Machine-learning estimates, not calculations

ML-estimated HSE06 run on 4H-SiC (P63mc), titanium-chlorine pair (Ti_Si–Cl_C) finished: binding energy for (Cl_C-Ti_Si)^{3+} from Cl_C^{3+} + Ti_Si^{0} (energy cost of separating the pair) = 0.95 eV
surrogate HSE06 run on polar orthorhombic HfO2 (Pca21), iron-scandium pair (Fe_i–Sc_Hf) finished: binding energy for (Sc_Hf-Fe_i)^{0} from Sc_Hf^{-} + Fe_i^{+} (energy cost of separating the pair) = 0.42 eV